# Approximate values from a learned model (not simulated directly)

Calculations on ZrTaLaO$_x$ glass (Zr:Ta:La = 73:21:6) with ML-DFT (r2SCAN) (remark: a learned potential made the glass) yield a static dielectric constant of 23.3. With ML-DFT (r2SCAN), we obtain for amorphous P80Al11La9 oxide (remark: a learned potential made the glass) a static dielectric constant of 5.70.